Estimates for ideal, clean interfaces

hexagonal PtSb(10-11) deposited on hexagonal Ta₄AlC₃(0001)
functional: ML-predicted r2SCAN+rVV10
ideal work of separation: 3.6 J/m2

I4/mmm Bi2O2Se(101) on P42/mnm TiO2(110)
functional: ML-predicted r2SCAN+rVV10
ideal work of separation: 0.5 J/m2

cubic MgAg(110) deposited on tetragonal TiGa₃(112)
functional: ML-predicted r2SCAN+rVV10
ideal work of separation: 1.9 J/m2

orthorhombic Cr₃C₂(001) deposited on cubic LiI(100)
functional: ML-predicted r2SCAN+rVV10
remark: this method failed a lab check: work of separation
ideal work of separation: 0.7 J/m2

orthorhombic CaZrO₃(010) deposited on cubic NaCl(100)
functional: ML-predicted r2SCAN+rVV10
ideal work of separation: 1.1 J/m2

monoclinic Nb₂Se(001) deposited on tetragonal SrWO₄(101)
functional: ML-predicted r2SCAN+rVV10
remark: this method failed a lab check: work of separation
ideal work of separation: 0.7 J/m2

Co(0001)/N-terminated TaN(10−12) (tungsten carbide structure) interface
functional: ML-predicted r2SCAN+rVV10
remark: this method has passed no lab check, and failed one on pairs that react
ideal work of separation: 2.8 J/m2

orthorhombic Sr₂Sn(100) deposited on orthorhombic SrCaSi(001)
functional: ML-predicted r2SCAN+rVV10
ideal work of separation: 0.8 J/m2